Surrogate-model predictions

Calculations on hexagonal terbium(0001) on top of rhombohedral RbNdSe2(10-14) with ML-predicted r2SCAN+rVV10 (remark: this method failed a lab check: work of separation) yield a work of separation W_sep of 1.2 J/m². Calculations on cubic Li2AgSb(110) on top of cubic SiC2N4(110) with ML-predicted r2SCAN+rVV10 yield a work of separation W_sep of 0.8 J/m².